Surrogate-model predictions.

2L-Ti$_2$SiAsCl$_2$; ML-r2SCAN+rVV10 (remark: this method failed a lab check); work of separation 0.293 J/m²
bilayer PdTeSe; ML-r2SCAN+rVV10 (remark: this method failed a lab check); work of separation 0.597 J/m²